Surrogate-model predictions

{"compound": "α-Al2O3", "space_group": "R-3c", "system": "Hf on Al's site next to interstitial Mn", "method": "surrogate HSE06", "remark": "shallow levels aren't counted", "(+2/+3) thermodynamic transition level above the valence band edge [eV]": 2.76}
{"compound": "α-quartz SiO2", "space_group": "P3221", "system": "vacancy of Si next to interstitial Na", "method": "ML-HSE06", "remark": "shallow levels aren't counted", "(0/+1) thermodynamic transition level above the valence band edge [eV]": 2.14}
{"compound": "wurtzite aluminum nitride", "space_group": "P63mc", "system": "Nb dopant on an Al site next to interstitial vanadium", "method": "estimated HSE06", "remark": "shallow levels aren't counted", "(+2/+3) thermodynamic transition level above the valence band edge [eV]": 2.06}
{"compound": "monoclinic hafnium oxide", "system": "Si dopant on a Hf site next to interstitial Cr", "method": "surrogate HSE06", "remark": "shallow levels aren't counted", "(-2/-1) thermodynamic transition level above the valence band edge [eV]": 4.97}
{"compound": "wurtzite GaN", "space_group": "P63mc", "system": "Ba on Ga's site next to Te on N's site", "method": "estimated HSE06", "remark": "shallow levels aren't counted", "(+1/+2) thermodynamic transition level above the valence band edge [eV]": 0.61}